# Predictions of a model fitted to DFT (not simulated directly)

| compound | method | unrelaxed work of separation W_sep [J m⁻²] |
|---|---|---|
| Ti3C2Cl2/ML ZrNCl | ML-r²SCAN+rVV10 | 0.23 |
| PdTe2/ML WSSe (S side down) | ML-r²SCAN+rVV10 | 0.28 |
| graphite/ML α-In2Se3 (octahedral In down) | ML-r²SCAN+rVV10 | 0.32 |
| Zn(0001)/ML MoS2 | ML-r²SCAN+rVV10 | 0.47 |